{"formula": "amorphous Al70Zn30 oxide", "xc": "ML-r2SCAN+rVV10", "remark": "a learned potential made the glass", "modulus of elasticity [GPa]": 131}
{"formula": "non-crystalline silver-tellurium-sulfur (9 at.% Ag, 55 at.% Te and 36 at.% S)", "xc": "ML-r2SCAN+rVV10", "remark": "a learned potential made the glass", "modulus of elasticity [GPa]": 22.0}
{"formula": "amorphous Al50Y50 oxynitride with 44% N", "xc": "ML-r2SCAN+rVV10", "remark": "a learned potential made the glass", "modulus of elasticity [GPa]": 131}
{"formula": "non-crystalline Hf-Zr-Y-O (cation ratio Hf:Zr:Y = 45:35:20)", "xc": "ML-r2SCAN+rVV10", "remark": "a learned potential made the glass", "modulus of elasticity [GPa]": 139}
{"formula": "amorphous Si79Ca8Zr7B6 oxide", "xc": "ML-r2SCAN+rVV10", "remark": "a learned potential made the glass", "modulus of elasticity [GPa]": 62}
{"formula": "amorphous Ge31Sb16S21Se32", "xc": "ML-r2SCAN+rVV10", "remark": "a learned potential made the glass", "modulus of elasticity [GPa]": 25.0}
{"formula": "non-crystalline SiN0.053 (ρ = 2.336 g/cm³)", "xc": "ML-r2SCAN+rVV10", "remark": "a learned potential made the glass", "modulus of elasticity [GPa]": 119}
{"formula": "non-crystalline silver-antimony-tellurium (24 at.% Ag, 46 at.% Sb and 30 at.% Te)", "xc": "ML-r2SCAN+rVV10", "remark": "a learned potential made the glass", "modulus of elasticity [GPa]": 33.0}
{"formula": "non-crystalline yttrium-boron-carbon-nitrogen (35 at.% Y, 12 at.% B, 26 at.% C and 27 at.% N, ρ = 2.286 g/cm³)", "xc": "ML-r2SCAN+rVV10", "remark": "a learned potential made the glass", "modulus of elasticity [GPa]": 123}
{"formula": "amorphous yttrium-indium-carbon (63 at.% Y, 30 at.% In and 7 at.% C)", "xc": "ML-r2SCAN meta-GGA", "remark": "a learned potential made the glass; the modulus is about 15% above a fully relaxed glass's", "modulus of elasticity [GPa]": 50.5}
{"formula": "non-crystalline Si32.6B3.9La2.3O34.9N26.3", "xc": "ML-r2SCAN+rVV10", "remark": "a learned potential made the glass", "modulus of elasticity [GPa]": 125}
{"formula": "non-crystalline germanium-tellurium-selenium (44 at.% Ge, 24 at.% Te and 32 at.% Se)", "xc": "ML-r2SCAN+rVV10", "remark": "a learned potential made the glass", "modulus of elasticity [GPa]": 25.5}
{"formula": "non-crystalline Sn-In-Hf-Ga-O (cation ratio Sn:In:Hf:Ga = 70:16:7:7)", "xc": "ML-r2SCAN+rVV10", "remark": "a learned potential made the glass", "modulus of elasticity [GPa]": 128}
{"formula": "amorphous copper-gold-barium (35 at.% Cu, 34 at.% Au and 31 at.% Ba)", "xc": "ML-r2SCAN meta-GGA", "remark": "a learned potential made the glass; the modulus is about 15% above a fully relaxed glass's", "modulus of elasticity [GPa]": 34.5}
{"formula": "amorphous As39Si18B8S35", "xc": "ML-r2SCAN+rVV10", "remark": "a learned potential made the glass", "modulus of elasticity [GPa]": 22.2}
{"formula": "non-crystalline Si-Y-B-La-O (cation ratio Si:Y:B:La = 68:13:12:7)", "xc": "ML-r2SCAN+rVV10", "remark": "a learned potential made the glass", "modulus of elasticity [GPa]": 64}
{"formula": "amorphous chromium-phosphorus (87 at.% Cr and 13 at.% P)", "xc": "ML-r2SCAN meta-GGA", "remark": "a learned potential made the glass; the modulus is about 15% above a fully relaxed glass's", "modulus of elasticity [GPa]": 135}
{"formula": "non-crystalline (Ti0.88Ge0.12)O2", "xc": "ML-r2SCAN+rVV10", "remark": "a learned potential made the glass", "modulus of elasticity [GPa]": 114}
{"formula": "non-crystalline Hf-Sr-La-Nb-O (cation ratio Hf:Sr:La:Nb = 54:29:11:6)", "xc": "ML-r2SCAN+rVV10", "remark": "a learned potential made the glass", "modulus of elasticity [GPa]": 96}
{"formula": "non-crystalline IGTO (Sn:In:Ga = 51:43:6)", "xc": "ML-r2SCAN+rVV10", "remark": "a learned potential made the glass", "modulus of elasticity [GPa]": 119}
{"formula": "non-crystalline Hf24.6Ti11.5Si2.3O30.8N30.8", "xc": "ML-r2SCAN+rVV10", "remark": "a learned potential made the glass", "modulus of elasticity [GPa]": 162}
{"formula": "non-crystalline indium-arsenic-tellurium (6 at.% In, 12 at.% As and 82 at.% Te)", "xc": "ML-r2SCAN+rVV10", "remark": "a learned potential made the glass", "modulus of elasticity [GPa]": 19.7}
{"formula": "non-crystalline Si29.4Y12.5Mg2.7O5.5N49.8", "xc": "ML-r2SCAN+rVV10", "remark": "a learned potential made the glass", "modulus of elasticity [GPa]": 179}
{"formula": "non-crystalline titanium-tin-selenium (49 at.% Ti, 42 at.% Sn and 9 at.% Se)", "xc": "ML-r2SCAN+rVV10", "remark": "a learned potential made the glass", "modulus of elasticity [GPa]": 74}
{"formula": "non-crystalline indium-gallium-tellurium (12 at.% In, 6 at.% Ga and 82 at.% Te)", "xc": "ML-r2SCAN+rVV10", "remark": "a learned potential made the glass", "modulus of elasticity [GPa]": 21.4}
{"formula": "non-crystalline germanium-antimony-sulfur (22 at.% Ge, 12 at.% Sb and 66 at.% S)", "xc": "ML-r2SCAN+rVV10", "remark": "a learned potential made the glass", "modulus of elasticity [GPa]": 15.6}
{"formula": "amorphous As58Sn13Pb29", "xc": "ML-r2SCAN+rVV10", "remark": "a learned potential made the glass", "modulus of elasticity [GPa]": 33.0}
{"formula": "amorphous Si67Al16Th14La3 oxide", "xc": "ML-r2SCAN+rVV10", "remark": "a learned potential made the glass", "modulus of elasticity [GPa]": 74}
{"formula": "non-crystalline Al32.9Y5.8B2.5O52.9N5.9", "xc": "ML-r2SCAN+rVV10", "remark": "a learned potential made the glass", "modulus of elasticity [GPa]": 144}
{"formula": "amorphous Y0.62Si0.19Pb0.19O0.913N0.391", "xc": "ML-r2SCAN+rVV10", "remark": "a learned potential made the glass", "modulus of elasticity [GPa]": 92}
{"formula": "non-crystalline zirconium-boron-hydrogen (7 at.% Zr, 70 at.% B and 23 at.% H, ρ = 1.526 g/cm³)", "xc": "ML-r2SCAN+rVV10", "remark": "a learned potential made the glass", "modulus of elasticity [GPa]": 99}
{"formula": "amorphous iron-copper-gold-boron (56 at.% Fe, 16 at.% Cu, 14 at.% Au and 14 at.% B)", "xc": "ML-r2SCAN meta-GGA", "remark": "a learned potential made the glass; the modulus is about 15% above a fully relaxed glass's", "modulus of elasticity [GPa]": 118}